Machine-learning estimates (not simulated directly).

When Al0.0625Ga0.9375As0.0625Sb0.9375/InAs0.1875P0.8125 on InP(001) is calculated with ML-HSE06+SOC (remark: this method failed a lab check), the conduction band offset ΔEc (positive if lower in Al₀.₀₆₂₅Ga₀.₉₃₇₅As₀.₀₆₂₅Sb₀.₉₃₇₅) is -0.61 eV.

We ran ML-HSE06+SOC on an InAs₁₋ₓPₓ (x = 0.375)/In₀.₈₁₂₅Ga₀.₁₈₇₅As₀.₈₇₅Sb₀.₁₂₅ heterostructure, pseudomorphic on In₀.₃₇₅Ga₀.₆₂₅As(001) (remark: this method failed a lab check) and found that its conduction band offset ΔEc (positive if lower in InAs₀.₆₂₅P₀.₃₇₅) is -0.12 eV.

We ran ML-r2SCAN+U+rVV10 on K₁₀Pu₃V₂Br₂₄Cl₆ in P1 and found that its effective mass of electrons is 16.1 mₑ.

When the (111) surface of C17H18O3 in P-1 is calculated with ML-r2SCAN+rVV10, the specific surface energy is 0.11 J/m^2.

We ran ML-r2SCAN with HSE06 band edges on the point defect Nb_Ti in CaMg₃TiN₄ in Cm (remark: further charges may be stable) and found that its (+1/0) donor level above the valence band is 2.86 eV.

We ran ML-r2SCAN+rVV10 on Si₂₅.₇Al₅.₄P₂.₇O₆₆.₂ glass (remark: a learned potential made the glass) and found that its mass per unit volume is 2.27 g/cm³.

We ran ML-DFT (r2SCAN) on MgFe₃Pt₉ in Cmmm and found that its formation energy is -0.41 eV/atom.

When Y₃₂.₈B₇.₂O₆₀ glass is calculated with ML-DFT (r2SCAN) (remark: a learned potential made the glass), the static dielectric constant ε0 is 16.4.

We ran ML-PBE0 on manganese chloride in I4̄3m and found that its static relative permittivity is 5.91.

When N on O's site in Ca2GaAlO5 in Ima2 is calculated with ML-DD-RSH-CAM (remark: further charges may be stable), the (+1/0) donor level above the valence band is 1.50 eV.

When an AgNbO₃/BaHfₓTi₁₋ₓO₃ (x = 0.5) heterostructure, pseudomorphic on KNbO₃(001) is calculated with an ML model of a dielectric-dependent hybrid+SOC (remark: this method failed a lab check), the valence band offset ΔEv (positive if lower in BaHf₀.₅Ti₀.₅O₃) is 0.86 eV.

When GaCa on amorphous SiO2 is calculated with ML-DFT (r2SCAN) (remark: a learned potential made the glass), the unrelaxed interfacial separation energy per unit area is 2.10 J/m^2.

We ran ML-r2SCAN with HSE06's shift on Hf₁₉.₁Ba₈.₄Si₅.₉Al₃.₃O₆₃.₃ glass (remark: a learned potential made the glass; this method failed a lab check) and found that its predicted Tauc optical gap is 5.70 eV.

When vacancy-mediated Ca self-diffusion in dicalcium ruthenate in Pnma (ion charge: 2, path: the easiest) is calculated with ML-HSE06 on a learned potential's paths, the E_mig is 0.81 eV.

We ran ML-r2SCAN+rVV10 on the (0001) surface of CsYS2 in R-3m and found that its ionization potential is 1.87 eV.

When Ca₂ScZn₄As₃ in Pm is calculated with ML-DFT (r2SCAN), the unscreened plasma frequency is 2.11 eV.

We ran ML-DFT (r2SCAN) on MnIr₂Ni in P4/mmm and found that its bulk modulus is 251 GPa.

We ran ML-HSE06+SOC on In0.4375Ga0.5625As0.6875Sb0.3125/AlSb on InAs(001) (remark: this method failed a lab check) and found that its conduction band offset ΔEc (positive if lower in In₀.₄₃₇₅Ga₀.₅₆₂₅As₀.₆₈₇₅Sb₀.₃₁₂₅) is 1.10 eV.

We ran ML-HSE06 with spin-orbit coupling where it matters on InGa2Se6 in P1 and found that its effective mass of electrons is 1.01 mₑ.

When Au(110)/Cs₂S₃(010) is calculated with ML-r2SCAN+rVV10 (remark: this method failed a lab check), the W_sep is 0.78 J/m^2.

We ran ML-hybrid DFT (HSE06) on Si₁₆TeS₃₁ in C2 and found that its high-frequency relative permittivity is 4.61.

We ran ML-HSE06+SOC on a HgₓCd₁₋ₓTe (x = 0.5625)/CdTe heterostructure, pseudomorphic on CdS₀.₃₇₅Te₀.₆₂₅(001) (remark: this method failed a lab check) and found that its conduction band offset ΔEc (positive if lower in Hg₀.₅₆₂₅Cd₀.₄₃₇₅Te) is 0.68 eV.

When monolayer HfS2 on RuAl(110) is calculated with ML-r2SCAN+rVV10 with HSE06 band edges (remark: this method failed a lab check), the n-type barrier height is 0.46 eV.

When the point defect Fe_Ca in Ca₂Ge₃O₈ in C2/m is calculated with ML-r2SCAN with HSE06 band edges (remark: further charges may be stable), the (+1/0) donor level above the valence band is 2.70 eV.